| Crystal | Theory | Valence band offset (HfO2 relative to AlN) [eV] |
|---|---|---|
| t-HfO2 (001)/hexagonal AlN (10-10) junction | ML-r2SCAN+rVV10 with HSE06 band edges | -1.8 |